compound & space group & case & functional & remark & result \\
\hline
orthorhombic BaF₂ & Pnma, No. 62 & Br dopant on a F site (BrF) & ML-HSE06 hybrid DFT & further charges may be stable & (+1/0) thermodynamic transition level above the valence band edge 1.70 eV \\
rhombohedral CdAlAsTe & R3m, No. 160 & - & ML-HSE06 hybrid DFT & without LO-TO splitting & highest phonon wavenumber at q = 0 (without LO–TO splitting) 341 cm-1 \\
a-Ge₀.₄₆Se₀.₄₉S₀.₀₅ & - & - & ML-r2SCAN+rVV10 & a learned potential made the glass & elastic modulus 27.0 GPa \\
BaGeO₃(001) with a ScSi(111) overlayer & - & - & ML-r2SCAN+rVV10 with HSE06 band edges & this method failed a lab check & Schottky barrier Φ_n 0.46 eV \\
triclinic Ag₂MnSnF₈ & P-1, No. 2 & (100) facet, from the bulk band edges & ML-HSE06 hybrid DFT & - & ionization energy 7.08 eV \\
tetragonal YScPdAg & P4/mmm, No. 123 & - & ML-r2SCAN meta-GGA & - & ω_p 5.46 eV \\
Li2MgSiTe4 & C2/m & (100) surface & ML-RPBE & - & H adsorption energy (RPBE) 0.94 eV \\
tetragonal La₅Au₂Zn & I4/mcm, No. 140 & (211) facet & ML-RPBE & - & N adsorption energy (RPBE) -2.44 eV \\
amorphous SiO₂/HfO₂ stack with an oxide layer whose cations are 50% cerium and 50% tantalum & - & - & ML-r2SCAN meta-GGA & a learned potential made the glass; this method failed a lab check; the HfO2 is largely crystalline & threshold voltage shift -0.438 V \\
InTcO5 & P-1 & - & ML-rev-vdW-DF2 & - & formation enthalpy -1.47 eV atom⁻¹ \\
Ca₄Bi₂O(001) with a LuPd(100) overlayer & - & - & ML-r2SCAN+rVV10 with HSE06 band edges & this method failed a lab check & Schottky barrier Φ_n 0.46 eV \\
rhombohedral CdZn₂WO₆ & R3, No. 146 & - & ML-HSE06 hybrid DFT & - & high-frequency dielectric constant ε_∞ 4.56 \\
hexagonal RaRh & P6₃/mmc, No. 194 & (10-14) facet & ML-r2SCAN+rVV10 & - & E_surf 0.59 J/m² \\
K₀.₅Na₀.₅SbO₃/PbTiO₃ interface, coherently strained to (001)-oriented SrTiO₃ & - & - & an ML model of a dielectric-dependent hybrid + SOC & this method failed a lab check & band offset VBM(K₀.₅Na₀.₅SbO₃) − VBM(PbTiO₃) -1.84 eV \\
ZrH2Cl2 & P2/c & - & ML-r2SCAN+rVV10 & - & predicted band gap E_g 2.17 eV \\
hexagonal Hf₃Mn₃Ga₁₃Mo₃Au₂ & P6₃/mmc, No. 194 & - & ML-r2SCAN meta-GGA & - & predicted band gap E_g 0.00 eV \\